Output of a DFT surrogate.

ML-r²SCAN gives Sr3Ge2RhAu10 [#12] an unscreened plasma frequency of 3.54 eV. ML-r2SCAN+rVV10 predicts that Ag2MgInTe4 [#11] has an unscreened plasma frequency of 2.50 eV. ML-r²SCAN predicts that Sr2SiGa4Sn2 [#139] has an unscreened plasma frequency of 4.93 eV. ML-r2SCAN, from the Fermi surface gives LaHf3N4 [#194] a direction-averaged plasma frequency of 5.33 eV. ML-r²SCAN gives Ca5La9Hf3Ta2Te6 [Immm] an unscreened plasma frequency of 1.73 eV. ML-r2SCAN+rVV10, from the Fermi surface gives Gd28MnFe3Si21S11 [#62] a direction-averaged plasma frequency of 1.34 eV. ML-r²SCAN gives LaScAg2Sn2 [#164] an unscreened plasma frequency of 2.13 eV. ML-r²SCAN gives TaRhIrZn [#119] an unscreened plasma frequency of 5.30 eV. ML-r²SCAN gives VZn3Ni27Au10 [P4/mmm] an unscreened plasma frequency of 3.72 eV. ML-r²SCAN predicts that SrAu6Ga [R-3m] has an unscreened plasma frequency of 4.74 eV. ML-r²SCAN gives TiFeCo2 [P4/mmm] an unscreened plasma frequency of 4.32 eV. ML-r²SCAN predicts that La2Al3Ag5Au [#17] has an unscreened plasma frequency of 3.52 eV.